Estimated by a model fitted to DFT

{"compound": "hexagonal La2O3", "system": "nearest-neighbor pair of substitutional nitrogen on the oxygen sublattice and a Ba_La substitution", "method": "estimated HSE06", "remark": "shallow levels aren't counted", "ε(+3/+1) referenced to the valence band edge [eV]": 1.85}
{"compound": "zinc-blende CdTe", "system": "Co at an interstitial site as a nearest neighbour of the Cl-on-Te substitution", "method": "ML-predicted HSE06", "binding energy (positive if they attract) (Cl_Te(+1) + Co_i(+1) → Cl_Te–Co_i(+2)) [eV]": -0.16}
{"compound": "Si", "system": "Pt on Si moving with a neighbouring V_Si with charge 0, diamond-cubic", "method": "surrogate r2SCAN", "migration barrier [eV]": 1.34}
{"compound": "α-quartz GeO2", "space_group": "P3121", "system": "La on Ge's site next to a vacancy of Ge", "method": "ML-predicted HSE06", "remark": "shallow levels aren't counted", "0/-1 thermodynamic level (from VBM) [eV]": 2.42}
{"compound": "rhombohedral perovskite LaAlO3", "system": "substitutional P on the Al sublattice beside Mg substituting for Al", "method": "ML-estimated HSE06", "remark": "shallow levels aren't counted", "+2/+1 level relative to the VBM [eV]": 0.11}
{"compound": "ZnO", "system": "In on Zn moving with a neighbouring V_Zn [-1], wurtzite", "method": "ML-predicted HSE06", "migration barrier [eV]": 1.35}
{"compound": "polar orthorhombic HfO2", "system": "vacancy of Hf next to a vacancy of Hf", "method": "surrogate HSE06", "reaction energy gain for v_Hf(-1) + v_Hf(0) → v_Hf–v_Hf(-1) [eV]": 1.49}
{"compound": "low quartz (SiO2)", "system": "Y_Si-V_Si pair", "method": "estimated HSE06", "remark": "shallow levels aren't counted", "location of ε(+1/0) above the valence band edge [eV]": 1.35}
{"compound": "beta-Ga2O3", "space_group": "C2/m", "system": "Li_Ga substitutional defect adjacent to Y occupying one Ga site", "method": "ML-estimated HSE06", "remark": "shallow levels aren't counted", "+1/0 thermodynamic level below the CBM [eV]": 3.18}
{"compound": "diamond-cubic Ge", "system": "interstitial F atom next to the Pt_Ge substitutional defect", "method": "ML-predicted HSE06", "remark": "shallow levels aren't counted", "location of ε(0/-1) above the valence band edge [eV]": 0.18}
{"compound": "MgO", "space_group": "Fm-3m", "system": "substitutional Nb on the Mg site as a nearest neighbour of Cl substituting for O", "method": "surrogate HSE06", "remark": "shallow levels aren't counted", "0/-1 level relative to the VBM [eV]": 6.44}
{"compound": "crystalline InGaZnO4, with Ga and Zn ordered in rows", "system": "substitutional Ca on the In site immediately neighbouring the Ca-on-In substitution", "method": "ML-predicted HSE06", "remark": "shallow levels aren't counted", "-1/-2 level relative to the VBM [eV]": 1.05}